Estimates from a network trained on simulations for materials that may not exist.

We ran ML-r²SCAN on Ca2SnAu3 (space group P-3m1, No. 164) and found that its highest plasma frequency ωp in any direction is 4.27 eV.
When CrY6Ag (space group I4/mmm) is calculated with ML-r²SCAN, the highest plasma frequency ωp in any direction is 2.55 eV.
We ran ML-r²SCAN on Ca3Pd7La4 (space group Imm2, No. 44) and found that its highest plasma frequency ωp in any direction is 2.94 eV.
We ran ML-r²SCAN on Pd2Pt5P2 (space group P-1, No. 2) and found that its highest plasma frequency ωp in any direction is 4.16 eV.
When La3ZnAl3Ge2 (space group P-62m) is calculated with ML-r²SCAN, the highest plasma frequency ωp in any direction is 2.39 eV.
We ran ML-r²SCAN on Co2AuPd2 (space group P-1) and found that its highest plasma frequency ωp in any direction is 5.47 eV.
We ran ML-r²SCAN on Cu2InZn6 (space group C2/m, No. 12) and found that its highest plasma frequency ωp in any direction is 7.95 eV.
We ran ML-r2SCAN+rVV10 on BaCaCuTe3 (space group Cmcm, No. 63) and found that its highest plasma frequency ωp in any direction is 2.34 eV.
We ran ML-r²SCAN on RhAl4 (space group Cm, No. 8) and found that its highest plasma frequency ωp in any direction is 4.40 eV.
We ran ML-r²SCAN on Sm4RhCu3 (space group Pmm2) and found that its highest plasma frequency ωp in any direction is 3.90 eV.
When Sr2Pd3ZnP2 (space group Immm, No. 71) is calculated with ML-r²SCAN, the highest plasma frequency ωp in any direction is 3.96 eV.
When Hf3Rh2Pd (space group P-3m1) is calculated with ML-r²SCAN, the highest plasma frequency ωp in any direction is 5.18 eV.